# Learned estimates of DFT results for materials that may not exist

Formula & Space group & System & Method & Result \\
\hline
Ba2PtGaO & P21/m & - & ML-r2SCAN+rVV10 & interband ε2 (0.75 eV) 16.8 \\
rhombohedral PtF3 & R-3m, rhombohedral & 300 K & ML-r2SCAN+rVV10 & lattice thermal conductivity 6.1 W/(m K) \\
Cmcm Hf3AlN (001) deposited on C2/m ZnV2O6 (001) & - & - & ML-r2SCAN+rVV10 & interface dipole -0.80 eV \\
LuCu3O3 & Im-3 & (111) surface, from the bulk band edges & ML-r2SCAN & electron affinity 3.48 eV \\
Y2(ThN2)3 & R-3c & - & ML-r2SCAN & zero point energy 51.1 meV/atom \\
monoclinic ordered Bi2Se2.5S0.5 & Cm, monoclinic & - & ML-r2SCAN+rVV10 & formation energy with spin-orbit coupling -0.33 eV/atom \\
monoclinic RaVO5As & C2/c, monoclinic & - & ML-r2SCAN+U shifted to the HSE06 gap & Abbe number 18.0 \\
Rb3CrF6 & P21/c & - & ML-r2SCAN+U & distance to the next valence band of its spin 0.000 eV \\